compound & space group & method & result \\
\hline
Cr$_{3}$P & Pm$\bar{3}$n, no. 223 & ML-r²SCAN & direction-averaged coefficient of linear thermal expansion (CLTE) at 300 K 9.3 ×10⁻⁶ K⁻¹ \\
Ag$_{2}$BeGeTe$_{4}$ & I$\bar{4}$, no. 82 & ML-r²SCAN+rVV10, quasi-harmonic to first order & α$_{V}$/3 at 300 K (r2SCAN) 7.9 ×10⁻⁶ K⁻¹ \\
Mn$_{2}$Zr$_{3}$ & P4$_{1}$32, no. 213 & ML-r²SCAN & direction-averaged coefficient of linear thermal expansion (CLTE) at 300 K 10.5 ×10⁻⁶ K⁻¹ \\
Hf$_{3}$ZrB$_{8}$ & I4/mmm, no. 139 & ML-r²SCAN, quasi-harmonic to first order & α$_{V}$/3 at 300 K (r2SCAN) 5.2 ×10⁻⁶ K⁻¹ \\
Hf2Zr5N7 & P4/mbm & ML-r²SCAN, quasi-harmonic to first order & α$_{V}$/3 at 300 K (r2SCAN) 7.0 ×10⁻⁶ K⁻¹ \\
BaV$_{5}$NiAs$_{2}$P$_{4}$ & Pmma, no. 51 & ML-r²SCAN, quasi-harmonic to first order & α$_{V}$/3 at 300 K (r2SCAN) 10.9 ×10⁻⁶ K⁻¹ \\
AuLa & Pnma, no. 62 & ML-r²SCAN & direction-averaged coefficient of linear thermal expansion (CLTE) at 300 K 12.7 ×10⁻⁶ K⁻¹ \\
Cr$_{2}$SiO$_{4}$ & Pnma, no. 62 & ML-r²SCAN+rVV10, quasi-harmonic to first order & α$_{V}$/3 at 300 K (r2SCAN) 7.3 ×10⁻⁶ K⁻¹ \\
FeSc7 & Fm-3m & ML-r²SCAN, quasi-harmonic to first order & α$_{V}$/3 at 300 K (r2SCAN) 10.9 ×10⁻⁶ K⁻¹ \\
TaNbO3 & Pca21 & ML-r²SCAN, quasi-harmonic to first order & α$_{V}$/3 at 300 K (r2SCAN) 4.2 ×10⁻⁶ K⁻¹ \\
Ni$_{2}$Cu$_{3}$Ge & Fd$\bar{3}$m, no. 227 & ML-r²SCAN & direction-averaged coefficient of linear thermal expansion (CLTE) at 300 K 14.7 ×10⁻⁶ K⁻¹ \\
LiZrZn$_{8}$Ir$_{2}$Ru$_{5}$ & I4/mmm, no. 139 & ML-r²SCAN, quasi-harmonic to first order & α$_{V}$/3 at 300 K (r2SCAN) 10.4 ×10⁻⁶ K⁻¹ \\
Ca$_{3}$LaY$_{2}$Cl$_{3}$O$_{6}$ & Pbcn, no. 60 & ML-r²SCAN, quasi-harmonic to first order & α$_{V}$/3 at 300 K (r2SCAN) 11.6 ×10⁻⁶ K⁻¹ \\
La$_{2}$IF$_{5}$ & P2$_{1}$/m, no. 11 & ML-r²SCAN, quasi-harmonic to first order & α$_{V}$/3 at 300 K (r2SCAN) 17.4 ×10⁻⁶ K⁻¹ \\
ScOsO4 & P2/c & ML-r²SCAN & direction-averaged coefficient of linear thermal expansion (CLTE) at 300 K 3.8 ×10⁻⁶ K⁻¹ \\
Ge5Co2 & R-3m & ML-r²SCAN, quasi-harmonic to first order & α$_{V}$/3 at 300 K (r2SCAN) 12.3 ×10⁻⁶ K⁻¹ \\